Crystal  Theory  Remark  Result
amorphous As52Ge7Se36S5  ML-r²SCAN+D3  a learned potential made the glass  per-atom formation energy 0.00 eV/atom
3C-Ag(100)/cubic RuSi(100) interface  ML-r²SCAN+rVV10 with HSE06 band edges  this method failed a lab check  n-type SBH 0.42 eV